Surrogate-model predictions

At the surrogate HSE level, the Se<sub>O</sub>–Al<sub>Hf</sub> complex in monoclinic HfO<sub>2</sub> shows a binding energy (positive if they attract) (Al_Hf(-1) + Se_O(+6) → Al_Hf–Se_O(+5)) of 3.87 eV.

At the estimated HSE level, the Pt<sub>Si</sub>–N<sub>C</sub> complex in 3C-SiC shows a binding energy (positive if they attract) (Fermi level at the valence band's top) of 0.11 eV.